Surrogate-model predictions

When tantalum diboride (0001) (P6/mmm)/gallium germanium telluride (0001) (R-3m) is calculated with surrogate r²SCAN+rVV10 (remark: this method failed a lab check: work of separation), the work of separation is 1.2 J/m².
When niobium arsenide (001) (I4<sub>1</sub>md)/tungsten carbide (11-20) (P-6m2) is calculated with surrogate r²SCAN+rVV10, the work of separation is 4.8 J/m².
We ran surrogate r²SCAN+rVV10 on yttrium orthovanadate (110) (I4<sub>1</sub>/amd)/SrCaSn(100) (Pnma) and found that its work of separation is 0.9 J/m².
When titanium(0001) (P6<sub>3</sub>/mmc)/KNdTe<sub>2</sub>(10-11) (R-3m) is calculated with surrogate r²SCAN+rVV10 (remark: this method failed a lab check: work of separation), the work of separation is 1.2 J/m².
When trititanium aluminide (0001) (P6<sub>3</sub>/mmc)/Sb<sub>2</sub>Te(0001) (P-3m1) is calculated with surrogate r²SCAN+rVV10, the work of separation is 1.7 J/m².
We ran surrogate r²SCAN+rVV10 on Fd-3m LaNi2(110) on P6/mmm TaB2(0001) and found that its work of separation is 4.3 J/m².
When Pm-3m TmAu(110) on P63mc PbI2(0001) is calculated with surrogate r²SCAN+rVV10 (remark: this method failed a lab check: work of separation), the work of separation is 0.7 J/m².
When scandium(III) sulfide (001) (Fddd)/strontium peroxide (001) (I4/mmm) is calculated with surrogate r²SCAN+rVV10, the work of separation is 0.7 J/m².
We ran surrogate r²SCAN+rVV10 on boron suboxide (0001) (R-3m)/silicon(100) (Fd-3m) and found that its work of separation is 3.2 J/m².
When tungsten mononitride (0001) (P-6m2)/niobium diselenide (0001) (P6<sub>3</sub>/mmc) is calculated with surrogate r²SCAN+rVV10, the work of separation is 2 J/m².
We ran surrogate r²SCAN+rVV10 on niobium(110) (Im-3m)/FeAl<sub>6</sub>(001) (Cmcm) and found that its work of separation is 3.8 J/m².
When scandium trialuminide (100) (Pm-3m)/cesium lead bromide (100) (Pm-3m) is calculated with surrogate r²SCAN+rVV10 (remark: this method failed a lab check: work of separation), the work of separation is 1.1 J/m².
We ran surrogate r²SCAN+rVV10 on tantalum diboride (10-11) (P6/mmm)/lead iodide (0001) (P6<sub>3</sub>mc) (remark: this method failed a lab check: work of separation) and found that its work of separation is 0.3 J/m².
When Hf<sub>5</sub>Si<sub>3</sub>(10-10) (P6<sub>3</sub>/mcm)/chromium monoboride (111) (Cmcm) is calculated with surrogate r²SCAN+rVV10, the work of separation is 4.3 J/m².
When manganese antimonide (10-10) (P6<sub>3</sub>/mmc)/NaInSe<sub>2</sub>(11-20) (R-3m) is calculated with surrogate r²SCAN+rVV10 (remark: this method failed a lab check: work of separation), the work of separation is 0.9 J/m².
When sodium phosphide (10-10) (P6<sub>3</sub>/mmc)/strontium carbonate (100) (Pnma) is calculated with surrogate r²SCAN+rVV10, the work of separation is 0.8 J/m².
We ran surrogate r²SCAN+rVV10 on Ir<sub>3</sub>Ge<sub>7</sub>(100) (Im-3m)/strontium titanate (100) (Pm-3m) (remark: this method failed a lab check: work of separation) and found that its work of separation is 1 J/m².
We ran surrogate r²SCAN+rVV10 on YGe<sub>3</sub>(010) (Cmcm)/samarium oxysulfide (0001) (P-3m1) (remark: this method failed a lab check: work of separation) and found that its work of separation is 1.6 J/m².
We ran surrogate r²SCAN+rVV10 on Ta<sub>2</sub>Ni(101) (I4/mcm)/ThRh<sub>3</sub>(100) (Pm-3m) and found that its work of separation is 5.6 J/m².
When zinc telluride (110) (F-43m)/calcium selenide (100) (Fm-3m) is calculated with surrogate r²SCAN+rVV10, the work of separation is 0.4 J/m².
When TiAl-terminated Ti<sub>3</sub>AlC(001) with a thallium(0001) overlayer is calculated with surrogate r²SCAN+rVV10 (remark: this method has passed no lab check, and failed one on pairs that react), the work of separation is 1.6 J/m².
When nickel nitride (0001) (P6<sub>3</sub>22)/sodium chloride (110) (Fm-3m) is calculated with surrogate r²SCAN+rVV10 (remark: this method failed a lab check: work of separation), the work of separation is 0.7 J/m².
We ran surrogate r²SCAN+rVV10 on yttrium tantalate (−111) with a tin(100) overlayer (remark: this method failed a lab check: a work of adhesion's change between two substrates) and found that its work of separation is 0.4 J/m².
When CoPt(100) (P4/mmm)/hafnium diboride (0001) (P6/mmm) is calculated with surrogate r²SCAN+rVV10, the work of separation is 5.7 J/m².
When protactinium(110) (I4/mmm)/barium hexafluorotitanate (11-20) (R-3m) is calculated with surrogate r²SCAN+rVV10 (remark: this method failed a lab check: work of separation), the work of separation is 1.3 J/m².
We ran surrogate r²SCAN+rVV10 on ruthenium dioxide (101) (P4<sub>2</sub>/mnm)/vanadium(110) (Im-3m) and found that its work of separation is 5.8 J/m².
When P4/mmm K2PtCl4(111) on P-3m1 Nd2O2Se(01-11) is calculated with surrogate r²SCAN+rVV10, the work of separation is 0.7 J/m².
When potassium hexachloroplatinate (110) (Fm-3m)/copper(I) chloride (110) (F-43m) is calculated with surrogate r²SCAN+rVV10, the work of separation is 0.2 J/m².
We ran surrogate r²SCAN+rVV10 on CaAg(010) (Cmcm)/MnGa(001) (P4/mmm) and found that its work of separation is 2 J/m².
When I41md TaP(001) on Pm-3m Sc3InN(100) is calculated with surrogate r²SCAN+rVV10, the work of separation is 3.3 J/m².
We ran surrogate r²SCAN+rVV10 on Fm-3m Na2Te(110) on Ama2 Sr2GeSe4(010) and found that its work of separation is 0.4 J/m².
We ran surrogate r²SCAN+rVV10 on Fm-3m Pt(110) on Fm-3m KH(100) (remark: this method failed a lab check: work of separation) and found that its work of separation is 2.3 J/m².